Rough figures, taken from calculations and perturbed at random

Compound & Symmetry & Case & Method & Remark & Result \\
\hline
ZnSe & - & diffusion of interstitial H, charge state +1 & approximate r2SCAN meta-GGA & - & migration barrier for 3D percolation 1 eV \\
GaP & - & V$_{\mathrm{P}}$-mediated Se$_{\mathrm{P}}$ diffusion, charge state +2 & approximate r2SCAN meta-GGA & The guest and the vacancy have formal charges of one sign, so they may repel, and be kept together only by the definition; The lowest form's or the saddle's largest moves, in the smaller cell and then in HSE06, add up to over 0.8 Å, so HSE06's value is less sure & migration barrier for 3D percolation 3.35 eV \\
YF3 & Pnma & P migration by the interstitial mechanism, orthorhombic, charge -1 & approximate r2SCAN meta-GGA & - & energy barrier for migration along [0 1 0] 0.96 eV \\
bulk 2H-MoS$_{2}$ & - & diffusion of interstitial La, charge state +3 & approximate HSE06 hybrid DFT & r2SCAN's barrier changed by -0.38 eV from the smaller supercell to the larger, so it may not be converged in the cell's size & migration barrier within the (0 0 1) plane 1.8 eV \\
AlN & - & diffusion of interstitial H, charge state +1 & approximate r2SCAN meta-GGA & - & migration barrier within the (0 0 1) plane 0.71 eV \\
ZnO & P63mc & Hf migration by the interstitial mechanism, wurtzite, charge +4 & approximate HSE06 hybrid DFT & - & migration barrier within the (0 0 1) plane 1.83 eV \\
zircon-type ZrSiO$_{4}$ & - & V$_{\mathrm{O}}$-mediated Cl$_{\mathrm{O}}$ diffusion, charge state +1 & approximate HSE06 hybrid DFT & At the highest saddle the closed shell isn't the lowest electronic state & migration barrier for 3D percolation 4.36 eV \\
Ru & - & V$_{\mathrm{Ru}}$-mediated Ge$_{\mathrm{Ru}}$ diffusion & approximate r2SCAN meta-GGA & - & migration barrier for 3D percolation 1.65 eV \\
zinc-blende BAs & - & V$_{\mathrm{B}}$-mediated Y$_{\mathrm{B}}$ diffusion, charge state -3 & approximate r2SCAN meta-GGA & In r2SCAN the search met a form with two or more host atoms on other elements' sites, 1.8 eV under the path's top & migration barrier for 3D percolation 3.42 eV \\
ZnS & F-43m & Ni migration by the interstitial mechanism, zinc-blende, charge 0 & approximate r2SCAN meta-GGA & - & migration barrier for 3D percolation 0.92 eV \\
Si & - & diffusion of interstitial Ca, charge state +2 & approximate r2SCAN meta-GGA & - & migration barrier for 3D percolation 1.93 eV \\
rutile SnO$_{2}$ & - & diffusion of interstitial Co, charge state +3 & approximate HSE06 hybrid DFT & At the highest saddle the closed shell isn't the lowest electronic state; If the spin changes on the way, to 2 unpaired electrons, the barrier in r2SCAN could be as low as 1.11 eV; If the spin changes on the way, to 2 unpaired electrons, the barrier in HSE06 could be as low as 0.92 eV; If the spin changes on the way, to 4 unpaired electrons, the barrier in r2SCAN in the smaller cell could be as low as 1.18 eV & energy barrier for migration along [0 0 1] 1.66 eV \\
fluorite-type CaF$_{2}$ & - & diffusion of interstitial Ga, charge state +3 & approximate r2SCAN meta-GGA & r2SCAN's barrier changed by -0.60 eV from the smaller supercell to the larger, so it may not be converged in the cell's size & migration barrier for 3D percolation 1.63 eV \\